# Values estimated by a neural network for materials that may not exist

AlGaN2 (10-10)/YCu2 interface | ML-r2SCAN | interfacial energy per unit area (γ_int): 0.06 J/m^2